These calculated values have been blurred a little, so none is exact

Formula & Space group & System & Method & Remark & Result \\
\hline
4H-SiC & - & chlorine in place of one carbon atom paired with interstitial fluorine & approximate HSE06 & - & binding energy in the neutral charge state 4.4 eV \\
m-HfO2 & - & O vacancy beside substitutional N on the O sublattice & approximate HSE06 & the host may rearrange around N_O–v_O(+7); N_O–v_O(+7) may not be converged; N_O(+5) may not be converged & binding energy (positive if they attract) (N_O(+5) + v_O(+2) → N_O–v_O(+7)) -1.1 eV \\
wurtzite AlN & - & C_N-C_N complex & approximate HSE06 & C_N–C_N(+3) may not be converged & distance of the +3/+2 level below the conduction band 4.81 eV \\
hexagonal GaN & - & In_Ga-Mg_Ga complex & approximate HSE06 & a level of In_Ga–Mg_Ga(0) may be missing & binding energy, neutral complex from neutral partners -0.03 eV \\
HfZrO4 & Pc & W_Hf-Y_Hf complex, an ordered alloy & approximate HSE06 & - & binding energy associated with W_Hf(0) + Y_Hf(-1) → W_Hf–Y_Hf(-1) 0.41 eV \\
monoclinic ZrO2 & - & La on Zr's site next to N on O's site & approximate HSE06 & - & binding energy, neutral complex from neutral partners 1.94 eV \\